amorphous Al$_{0.58}$B$_{0.22}$Si$_{0.2}$O$_{0.64}$N$_{0.64}$ by ML-DFT (r2SCAN) (remark: a learned potential made the glass) -> dielectric constant κ (static) 8.2
amorphous TiO$_{2}$–Na$_{2}$O (83 mol% TiO$_{2}$, 17 mol% Na$_{2}$O) by ML-DFT (r2SCAN) (remark: a learned potential made the glass) -> dielectric constant κ (static) 22.5
amorphous Ge$_{35}$S$_{33}$As$_{32}$ by ML-DFT (r2SCAN) (remark: a learned potential made the glass) -> dielectric constant κ (static) 15.4
amorphous Hf46B35Si19 oxide by ML-DFT (r2SCAN) (remark: a learned potential made the glass) -> dielectric constant κ (static) 9.6